Estimated by a model fitted to DFT

formula, space group, case, theory, result
ferroelectric orthorhombic HfO₂, -, beryllium-arsenic pair (Beᵢ–As(O)), ML-DFT-HSE06, binding energy (positive if they attract) (As_O(+1) + Be_i(+2) → As_O–Be_i(+3)) 0.14 eV
4H-SiC, P63mc, Ba on C's site next to C on Si's site, estimated DFT-HSE06, binding energy (positive if they attract) (Fermi level at the valence band's top) 2.69 eV